Approximate values from a learned model for possibly hypothetical materials (not first-principles results):

| crystal | symmetry | system | theory | remark | result |
|---|---|---|---|---|---|
| tetragonal Cu7Ga4Sc8La3 | P4/mmm, no. 123 | - | ML-r2SCAN | - | plasma frequency 2.6 eV |
| Sr3CaSiAg2S13 | P21/m | As on Si's site, in the growth that favours it most | ML-r2SCAN with HSE06 band edges | further charges may be stable | formation energy with Fermi level in mid gap 0.7 eV |